Machine-learned estimates follow: all values approximate what the named method would give, and none is a calculation or measurement. Some random noise has been added.

We consider Pd(001) on baddeleyite-structured HfO2(111) with 1/3 ML of O between them (remark: not checked against measurements), for which the ML-predicted r2SCAN meta-GGA separation energy per unit area (after relaxation, impurity kept on the side that minimizes the energy) is 0.70 J/m2.
ML-predicted r2SCAN+rVV10 | a film of Au(001) on VN(110) with N at 1/3 monolayer coverage at the interface (remark: this method has passed no lab check, and failed one on pairs that react) | relaxed work of separation (cost per unit area of detaching the film, with the impurity on the more favourable face) | 1.5 J/m2
Using ML-predicted r2SCAN+rVV10, we find that the relaxed work of separation (cost per unit area of detaching the film, with the impurity on the more favourable face) for the Cu(001)/HfSiO4(101) interface with 6.0e14 atoms/cm² of O (remark: this method failed a lab check: a work of adhesion's change between two substrates) is 1.0 J/m2.
Method: ML-predicted r2SCAN meta-GGA; property: relaxed work of separation; structure: the Ag(001)/WSi2(001) interface after the addition of 0.18 ML of B (remark: not checked against measurements); value: about 1.5 J/m2.
[ML-predicted r2SCAN meta-GGA] The work of separation (relaxed, with the impurity staying on whichever surface gives the lower energy) for an interface holding 3.4 atoms/nm² of S between Ir(111) and CaSnO3(001) (remark: not checked against measurements) is 0.1 J/m2.
ML-predicted r2SCAN meta-GGA interfacial work of separation for the Bi(0001)/MgO(001) boundary decorated with 3.8e14 O atoms per square centimetre (remark: not checked against measurements): 0.3 J/m2.
The predicted relaxed separation work (lower of the values for leaving the impurity on the film or on the substrate) for the interface between Ni(001) and SrF2(111) containing S at an areal density of 12.5 nm^-2 (remark: not checked against measurements), using ML-predicted r2SCAN meta-GGA, is 0.1 J/m2.
